Estimates for ideal, clean interfaces

{"formula": "film of C2/c BiVO4(010) on C2/c LiTa3O8(110)", "xc": "ML-predicted r²SCAN+rVV10", "work of separation [J/m²]": 0.6}
{"formula": "F-43m InAs(111)A on P63/mmc BN(0001)", "xc": "ML-predicted r²SCAN+rVV10", "work of separation [J/m²]": 0.4}
{"formula": "film of Pbam Y4C5(100) on Pnma PtGe(001)", "xc": "ML-predicted r²SCAN+rVV10", "work of separation [J/m²]": 2.3}
{"formula": "film of Pna2_1 CdP2(100) on Pmc2_1 AlGaN2(010) [wurtzite (10-10)]", "xc": "ML-predicted r²SCAN+rVV10", "work of separation [J/m²]": 1.5}
{"formula": "film of P6_3/mmc Tl(0001) on P6/mmm HfB2(10-11)", "xc": "ML-predicted r²SCAN+rVV10", "work of separation [J/m²]": 1.6}
{"formula": "film of Cmcm ZrTe5(010) on Fm-3m Mg2Si(111)", "xc": "ML-predicted r²SCAN+rVV10", "remark": "this method failed a lab check: work of separation", "work of separation [J/m²]": 0.4}
{"formula": "film of Cmcm VB(111) on Cmcm ZrSi(111)", "xc": "ML-predicted r²SCAN+rVV10", "work of separation [J/m²]": 3.7}
{"formula": "film of I-42m NiSi3P4(100) on Fd-3m C(100)", "xc": "ML-predicted r²SCAN+rVV10", "work of separation [J/m²]": 2}
{"formula": "film of P2_1/c Ca3WO6(10-1) on F-43m GaAs(110)", "xc": "ML-predicted r²SCAN+rVV10", "work of separation [J/m²]": 1.2}
{"formula": "Pnma SrNbO3(101) on I4/mmm BaO2(001)", "xc": "ML-predicted r²SCAN+rVV10", "remark": "this method failed a lab check: work of separation", "work of separation [J/m²]": 1}
{"formula": "film of R-3m PdCoO2(0001) on P4/nmm BaZrN2(001)", "xc": "ML-predicted r²SCAN+rVV10", "remark": "this method failed a lab check: work of separation", "work of separation [J/m²]": 2.4}
{"formula": "film of Fm-3m Au(111) on Cmcm ScGe2(001)", "xc": "ML-predicted r²SCAN+rVV10", "work of separation [J/m²]": 2.2}
{"formula": "film of P6_3/mmc Cr2AlC(0001) on P-4m2 Ga2AsP(100) [zincblende (110)]", "xc": "ML-predicted r²SCAN+rVV10", "remark": "this method failed a lab check: work of separation", "work of separation [J/m²]": 3.1}
{"formula": "film of Fm-3m Co2MnSi(111) on Im-3m Na(111)", "xc": "ML-predicted r²SCAN+rVV10", "work of separation [J/m²]": 1.6}
{"formula": "film of Fm-3m ScS(100) on Pm-3m FeRh(100)", "xc": "ML-predicted r²SCAN+rVV10", "work of separation [J/m²]": 2}
{"formula": "film of Cmc2_1 Cs2Se3(010) on I4/mmm XeF2(101)", "xc": "ML-predicted r²SCAN+rVV10", "work of separation [J/m²]": 0.3}
{"formula": "film of Fd-3m SrPd2(110) on Fm-3m SrO(100)", "xc": "ML-predicted r²SCAN+rVV10", "remark": "this method failed a lab check: work of separation", "work of separation [J/m²]": 1}
{"formula": "Fm-3m LiF(100) on I-42d CuBS2(103)", "xc": "ML-predicted r²SCAN+rVV10", "work of separation [J/m²]": 0.3}
{"formula": "film of Pm-3m Ca3PN(110) on P2/c MgWO4(010)", "xc": "ML-predicted r²SCAN+rVV10", "work of separation [J/m²]": 0.7}
{"formula": "Pm-3m YbHg(100) on Pnma GdGaO3(100)", "xc": "ML-predicted r²SCAN+rVV10", "remark": "this method failed a lab check: work of separation", "work of separation [J/m²]": 1.6}
{"formula": "film of Fm-3m CaSe(100) on Fm-3m NaCl(110)", "xc": "ML-predicted r²SCAN+rVV10", "work of separation [J/m²]": 0.3}
{"formula": "Pm-3m NbIr3(100) on Fm-3m TaN(100)", "xc": "ML-predicted r²SCAN+rVV10", "work of separation [J/m²]": 4.4}
{"formula": "film of Im-3m Fe(110) on Fm-3m LaMg3(100)", "xc": "ML-predicted r²SCAN+rVV10", "work of separation [J/m²]": 2.7}
{"formula": "I4/mmm Rb2HgO2(001) on Pbam PbZrO3(100)", "xc": "ML-predicted r²SCAN+rVV10", "work of separation [J/m²]": 0.8}
{"formula": "Pa-3 PtAs2(110) on I4/mcm SrS2(112)", "xc": "ML-predicted r²SCAN+rVV10", "work of separation [J/m²]": 1.1}
{"formula": "Cmcm BaZnOS(010) on P63/m Si3N4(10-10)", "xc": "ML-predicted r²SCAN+rVV10", "work of separation [J/m²]": 1.1}
{"formula": "film of Pnnm CuSe2(010) on Pnma MoO3(100)", "xc": "ML-predicted r²SCAN+rVV10", "remark": "this method failed a lab check: work of separation", "work of separation [J/m²]": 0.2}
{"formula": "P6322 Ni3N(11-21) on P6/mmm ScB2(10-11)", "xc": "ML-predicted r²SCAN+rVV10", "work of separation [J/m²]": 3.7}
{"formula": "Os(0001) on TiB(101) (FeB structure)", "xc": "ML-predicted r²SCAN+rVV10", "remark": "this method has passed no lab check, and failed one on pairs that react", "work of separation [J/m²]": 4.5}
{"formula": "film of P6/mmm LaCu2(10-11) on Pnma LaRhO3(001)", "xc": "ML-predicted r²SCAN+rVV10", "remark": "this method failed a lab check: work of separation", "work of separation [J/m²]": 3}
{"formula": "Pnnm NiSb2(010) on I4/mcm V5Si3(110)", "xc": "ML-predicted r²SCAN+rVV10", "work of separation [J/m²]": 2.7}
{"formula": "film of Pm-3m LaCd(100) on Fd-3m LaNi2(100)", "xc": "ML-predicted r²SCAN+rVV10", "work of separation [J/m²]": 2.3}